Estimated by a model fitted to DFT

crystal & case & method & diffusion barrier [eV] \\
\hline
Y3Al5O12 & interstitial C [0], garnet & ML-HSE06 & 1.51 \\